InF3(01-12) [R-3c]/ZnGa2O4(111) [Fd-3m] heterojunction; ML-r²SCAN+rVV10 with HSE06 band edges; valence band offset (InF3 relative to ZnGa2O4): -4.1 eV
SiO2(100) [I-42d]/PbTiO3(100) [P4mm] heterojunction, fit 2; ML-r²SCAN+rVV10 with HSE06 band edges; valence band offset (SiO2 relative to PbTiO3): -2.3 eV
P63/mmc WS2(0001) on C2/c GdNbO4(110), fit 2; ML-r²SCAN+rVV10 with HSE06 band edges (remark: 4f levels left out); valence band offset (WS2 relative to GdNbO4): 0.9 eV
Ca3SiO(001) [Pnma]/BaTiO3(100) [Amm2] heterojunction; ML-r²SCAN+rVV10 with HSE06 band edges; valence band offset (Ca3SiO relative to BaTiO3): 3.7 eV